Estimates, from a fitted model

Columns: ML-estimated Young's modulus E [gigapascals]; ML-estimated volume per atom [Å³/atom]; ML-estimated bulk modulus [gigapascals]
Co2Cu3 is 163 11.51 150
Ta3Ti7C7N3 is 486 10.44 277
lanthanum monochloride is 62 26.8 55
Ag4Ge2SiO8 is 63 13.40 91
LiNa2 is 5.9 32.7 8.0
K9Al3C2F26 is 33.2 14.41 26.5
CaCo1.54Fe0.46As2 is 106 16.48 66
Sr(HO)2 is 48.4 11.96 31.8
C9OTa8Ti2 is 444 11.08 302
Nb0.4Cu0.6 is 175 14.25 163
GdBiTe3 is 51 32.9 36.9
CdO2 is 110 12.43 131
InTi2Ni2Si is 198 14.87 149
V2AlB2 is 360 10.26 193
Ti0.96Co0.7Cr1.22Mo0.12 (space group Fd-3m) is 220 13.19 186
MnNiIr is 271 12.95 192